| formula | symmetry | functional | result |
|---|---|---|---|
| CaHfCd2TeO8 | P21/c | ML-r²SCAN and HSE06 | clamped-ion dielectric permittivity ε(∞) 4.0 |
| Rb2Mg7Te8 | Pbcn | ML-HSE06 | clamped-ion dielectric permittivity ε(∞) 5.0 |
| BaZnO2 | P3_121 | ML-HSE06 | clamped-ion dielectric permittivity ε(∞) 3.6 |
| Cs3AgMg2Cl8 | P-3m1 | ML-r2SCAN | electronic dielectric permittivity εel (r2SCAN meta-GGA) 2.6 |
| C7H3ClN4 | P2_1/c | ML-HSE06 | clamped-ion dielectric permittivity ε(∞) 3.0 |
| TlCuHgMgBr6 | C2 | ML-r2SCAN | electronic dielectric permittivity εel (r2SCAN meta-GGA) 4.4 |
| BiTeO4 | C2 | ML-HSE06, on the structure from r²SCAN | ion-clamped dielectric constant from the HSE06 hybrid functional 4.9 |
| SrCaCr2O8 | I-4m2 | ML-r²SCAN and r²SCAN+rVV10 | clamped-ion dielectric permittivity ε(∞) 3.4 |
| C36H26S4 | P-1 | ML-HSE06 | clamped-ion dielectric permittivity ε(∞) 3.8 |
| TlYW2O8 | I-4 | ML-r2SCAN | clamped-ion dielectric permittivity ε(∞) 4.3 |
| Sr2Mg3H10 | C2/m | ML-HSE06 | clamped-ion dielectric permittivity ε(∞) 3.9 |
| Pb4Sn3WO13 | R3m | ML-r2SCAN | clamped-ion dielectric permittivity ε(∞) 5.5 |
| Ca3P2 | I-42d | ML-r2SCAN | clamped-ion dielectric permittivity ε(∞) 7.3 |
| Li6LaY4SbSe12 | P-1 | ML-r2SCAN | clamped-ion dielectric permittivity ε(∞) 6.6 |
| NiScAlO4 | P4_122 | ML-r²SCAN+U and HSE06 | clamped-ion dielectric permittivity ε(∞) 3.7 |
| Mg16Zn7SnSe8S16 | Pm | ML-r2SCAN | electronic dielectric permittivity εel (r2SCAN meta-GGA) 4.7 |
| Al2Sn2O7 | C2/m | ML-HSE06 | clamped-ion dielectric permittivity ε(∞) 3.2 |
| Li3ScMnAsO7 | R3m | ML-r2SCAN | clamped-ion dielectric permittivity ε(∞) 3.9 |
| Ca6Si3PbS13 | P1 | ML-HSE06, on the structure from optB88-vdW | ion-clamped dielectric constant from the HSE06 hybrid functional 5.0 |
| Y2V5Ge2O13 | R32 | ML-HSE06 | clamped-ion dielectric permittivity ε(∞) 5.6 |
| SrDy2NiO5 | Immm | ML-r²SCAN+U and HSE06 | clamped-ion dielectric permittivity ε(∞) 4.0 |
| Nb12TeO33 | I4/m | ML-HSE06 | clamped-ion dielectric permittivity ε(∞) 4.9 |
| Cs2NbCl5F | I4mm | ML-HSE06 | clamped-ion dielectric permittivity ε(∞) 2.8 |
| Ge16TeS3O44 | P-1 | ML-r2SCAN | electronic dielectric permittivity εel (r2SCAN meta-GGA) 3.6 |